These calculated values have been blurred a little, so none is exact.

Within approximate HSE06, the E_CBM - E(1−/2−) for a nearest-neighbor V_O–Mg_Si pair in α-quartz silica (No. 154) comes to about 2.5 eV.
The entry for a nearest-neighbor La_Hf–In_Hf pair in monoclinic hafnium oxide (remark: the host may rearrange around In_Hf–La_Hf(+2); the host may rearrange around In_Hf–La_Hf(+1); a lower state of In_Hf–La_Hf(+1) may be missing) records the approximate HSE06 E_CBM - E(2+/1+) as 5.51 eV.
Approximate HSE06 puts the E_CBM - E(3+/1+) for Al on Zn's site next to a vacancy of S in zinc-blende ZnS (F-43m) at 2.56 eV.
If you need the E_CBM - E(1+/0) for a nearest-neighbor Sb_Si–P_Si pair in Si (silicon), approximate HSE06 gives 0.68 eV.
The short answer is that the approximate HSE06 E_CBM - E(0/1−) for a nearest-neighbor La_Zr–Cl_O pair in baddeleyite (zirconia) is about 0.3 eV.
Approximate HSE06 E_CBM - E(1−/2−) for a nearest-neighbor H_i–Ta_Hf pair in monoclinic ordered Hf0.5Zr0.5O2 (No. 7, chemically ordered alloy): 0.3 eV.
Approximate HSE06 E_CBM - E(2+/1+) for a nearest-neighbor V_Al–Ge_Al pair in α-alumina (No. 167) (remark: Ge_Al–v_Al(+2) can rearrange into a lower defect; the host may rearrange around Ge_Al–v_Al(+2); Ge_Al–v_Al can rearrange into a lower defect): 7.67 eV.
The approximate HSE06 E_CBM - E(1+/0) for C on Si's site next to P on Si's site in diamond cubic Si (Fd-3m) is 1.07 eV.
Method: approximate HSE06; property: E_CBM - E(1+/1−); structure: a nearest-neighbor V_As–N_As pair in GaAs (gallium arsenide) (remark: N_As–v_As can rearrange into a lower defect); value: 0.82 eV.
Applied to a nearest-neighbor V_Si–Zr_Si pair in alpha-quartz silica (remark: Zr_Si–v_Si(-2) can rearrange into a lower defect; Zr_Si–v_Si(-2) may not be converged; Zr_Si–v_Si(-4) can rearrange into a lower defect; Zr_Si–v_Si(-4) has rearranged away from the named sites; Zr_Si–v_Si(-4) may not be converged; Zr_Si–v_Si can rearrange into a lower defect), approximate HSE06 gives the E_CBM - E(2−/4−) as about 2.3 eV.
